Estimates from a network trained on simulations for real and hypothetical materials (not calculations)

When O₁₆Si₃V₁₀ [R3̄m] is calculated with ML-HSE06, the predicted energy gap is 3.03 eV.
We ran ML-HSE06 on NbH3Sr4PO4 [P-1] and found that its predicted energy gap is 2.06 eV.
When NaSrGaO3 [Cc] is calculated with ML-HSE06, the predicted energy gap is 4.58 eV.
We ran ML-DD-RSH-CAM with spin-orbit coupling on PbSe₄Sr₃ [P1] and found that its predicted energy gap is 2.53 eV.
When O₈Sn₃V₂ [P1] is calculated with ML-HSE06, the predicted energy gap is 1.99 eV.
When BeCa₄CdNiS₇ [R3m] is calculated with ML-HSE06, the predicted energy gap is 2.29 eV.
When AlF₇Sn [Cmcm] is calculated with ML-HSE06, the predicted energy gap is 6.42 eV.
When NaCd2CrF8 [Cmmm] is calculated with ML-HSE06, the predicted energy gap is 4.94 eV.